ML estimates for possibly hypothetical materials (not simulated directly):

With ML-r2SCAN+rVV10, we obtain for glassy Al-Sr-Si-O (cation ratio Al:Sr:Si = 70:23:7) (remark: a learned potential made the glass) a mass density of 3.33 g/cc.
With ML-DFT (r2SCAN), we obtain for crystalline Be3Sc on amorphous SiO2 (remark: a learned potential made the glass) a rigid work of separation of 3.03 J/m^2.